Properties predicted by machine learning for possibly hypothetical materials (not simulated directly):

We ran ML-DFT-r2SCAN on triclinic Rh$_3$MnF$_{12}$ in P$\bar{1}$ and found that its energy by which FM order is favored over the best competing order is 1 meV per magnetic atom.

When tetragonal V$_3$O$_4$ in P$\bar{4}$m2 is calculated with ML-DFT-r2SCAN, the energy by which FM order is favored over the best competing order is -134 meV per magnetic atom.